Rough figures, taken from calculations and perturbed at random

- monoclinic HfO2, F in place of one O atom paired with substitutional N on the O sublattice: approximate HSE06 (remark: F_O–N_O(+6) may not be converged; N_O(+5) may not be converged) binding energy of the complex formed via F_O(+1) + N_O(+5) → F_O–N_O(+6) -1.14 eV